# Estimates from a network trained on simulations for materials that may not exist (not first-principles results)

ML-r²SCAN+rVV10 predicts that TaN (101̄0) (P6̄2m) on top of NbAs₂ (201̄) (C2/m) has a Φ(TaN) − Φ(NbAs₂) of -1.25 eV.